Learned estimates of DFT results for materials that may not exist (not calculations).

compound	symmetry	case	theory	remark	result
largely disordered BaMo gate electrode on a-Al2O3, interfacial oxygen 4.5 nm⁻²	-	-	ML-r2SCAN	a learned potential made the glass	unrelaxed work of separation 2.32 J m-2
Y2ScGaS6	R3, no. 146	-	ML-r2SCAN	-	B0 78 GPa
CuAl3As2Se2	P-4m2, no. 115	(001)-oriented surface, from the bulk band edges	ML-HSE06	-	ionization energy 5.51 eV
carbon (C)	P63/mmc, no. 194	isolated Fe solute atom	ML-r2SCAN+rVV10	-	heat of solution with respect to the pure elemental solute 5.31 eV
Li2PdO3	C2/m, no. 12	O_i center	ML-r2SCAN with HSE06 band edges	further charges may be stable	(1+/0) level relative to the valence band maximum 0.91 eV
Al3Ta on amorphous ZrO2	-	-	ML-r2SCAN	a learned potential made the glass; this method failed a lab check	effective work function 3.67 eV
Zr4CoSn	P4/mcc, no. 124	neutral V_Co center, Co-rich chemical potentials	ML-r2SCAN	-	defect formation energy 1.52 eV
ZrPd6Bi	Fm-3m, no. 225	-	ML-PBEsol	-	modulus of elasticity in shear 59 GPa
Mo(110) on VSi2(11−21) (C40 structure)	-	-	ML-r2SCAN+rVV10	this method failed a lab check	work of separation W_sep 4.57 J m-2
ScTa4Nb12C14	P4/mbm, no. 127	-	ML-r2SCAN	-	resistivity ρ at 300 K 47 micro-ohm cm
VPNbO6	Cmm2, no. 35	-	ML-r2SCAN+U	-	formation energy -2.63 eV/atom
Al4ZnIn2Te7S3	Pmc21	at 300 K	ML-r2SCAN+rVV10	-	κL (isotopically pure) 3.08 W/(m K)
Ti5Sn2S6O6	P2, no. 3	for T = 300 K	ML-r2SCAN	-	κL (isotopically pure) 2.70 W/(m K)
bcc W(110) grown on MnPt(110)	-	-	ML-r2SCAN+rVV10	this method failed a lab check	work of separation W_sep 4.67 J m-2
tetragonal HfO2(101)/BaHBr(001) heterostructure, lattice match 2	-	-	ML-r2SCAN+rVV10 with HSE06 band edges	-	valence band step from the substrate to the film -1.83 eV
Bi2O2Te(101)/Rb2S3(110) heterostructure	-	-	ML-r2SCAN+rVV10 with HSE06 band edges	-	valence band step from the substrate to the film 0.55 eV
Mg2Ge3Se8	P213, no. 198	(211)-oriented surface	ML-r2SCAN+rVV10	-	ionization energy 5.71 eV
MgS(100) grown on Mg(10-11)	-	-	ML-r2SCAN+rVV10	this method failed a lab check	work of separation W_sep 0.60 J m-2
NaTl3S2	Pmc21, no. 26	-	ML-HSE06	-	εs 23.3
tetragonal HfO2(100) grown on BaWO4(001)	-	-	ML-r2SCAN+rVV10	this method failed a lab check	work of separation W_sep 1.27 J m-2
K2ReOCl5	Pnma	(100) surface, from the bulk band edges	ML-r2SCAN+rVV10	-	ionization energy 5.44 eV
KMn4As3	P4/mmm, no. 123	(102)-oriented surface, from the bulk band edges	ML-HSE06	-	ionization energy 4.30 eV
IrSi on AlN(10-10)	-	-	ML-r2SCAN	-	specific interfacial energy 2.16 J m-2
crystalline HfWN2 on amorphous HfO2 with 2 O/nm² between them	-	-	ML-r2SCAN	a learned potential made the glass; this method failed a lab check	effective work function 4.05 eV
Fm-3m Ac(100) on Cmc21 Zn2PN3(100)	-	-	ML-r2SCAN+rVV10 with HSE06 band edges	this method failed a lab check	n-SBH 2.00 eV
Cu2GaAlSe4	I-42m, no. 121	O_Se center	ML-r2SCAN with HSE06 band edges	further charges may be stable	(0/1-) level relative to the valence band maximum 1.09 eV
interface between Pb(001) and TaB(111) (CrB type)	-	-	ML-r2SCAN+rVV10	this method failed a lab check	work of separation W_sep 1.73 J m-2
yttrium sesquiselenide (Y2Se3)	Fddd, no. 70	As_Se center	ML-r2SCAN+rVV10 with HSE06 band edges	further charges may be stable	(0/1-) level relative to the valence band maximum 0.82 eV
Zr4Nb2CoS10	C2/m, no. 12	-	ML-HSE06	-	estimated band gap 0.00 eV
(Yb,Lu)Ox-inserted amorphous SiO2/HfO2 (inserted cations: 75% Yb, 25% Lu)	-	-	ML-r2SCAN	a learned potential made the glass; this method failed a lab check; the HfO2 is largely crystalline	Vt shift -0.262 V
Al2HgO4	C2/m, no. 12	(111)-oriented surface	ML-r2SCAN	-	surface energy 0.91 J m-2
Y24Cu7CrO48	P-1	neutral O vacancy, O-rich	ML-r2SCAN	-	defect formation energy 1.69 eV